Surrogate-model predictions

formula  symmetry  system  theory  migration barrier [eV]
cubic SiGe  F-43m, no. 216  migration of the vanadium interstitial, ordered zinc-blende, charge state -1  ML-hybrid DFT (HSE06)  1.32
rhombohedral yttrium oxyfluoride  R-3m  Y-vacancy-assisted migration of Y-site Mn, q = -1  estimated DFT (r2SCAN)  3.24
rhombohedral LaAlO3  R-3c, no. 167  migration of the Ag interstitial, rhombohedral, charge state 0  ML-hybrid DFT (HSE06)  1.16
orthorhombic YF3  Pnma, no. 62  migration of the Ge interstitial, orthorhombic, charge state 0  ML-estimated DFT (r2SCAN)  0.76